Surrogate-model predictions

1. IrGe(101) (Pnma)/HfRu(100) (Pm-3m) stack: ML-predicted r2SCAN+rVV10 work of separation (WoS) 4.67 J m⁻²
2. P63/mmc Ru(10-10) on P63/mmc Nb4AlC3(0001): ML-predicted r2SCAN+rVV10 work of separation (WoS) 5.82 J m⁻²